Machine-learning estimates, not calculations

We ran surrogate HSE06 on C on Hf's site next to F on O's site in polar orthorhombic HfO2 and found that its binding energy (positive if they attract) (C_Hf(-4) + F_O(+1) → C_Hf–F_O(-3)) is 1.68 eV. We ran ML-HSE06 on the La_Zr-N_i pair in Hf0.5Zr0.5O2 in hafnia's polar orthorhombic form, with Hf and Zr in alternate (001) planes and found that its binding energy (Fermi level at mid-gap) is 0.18 eV.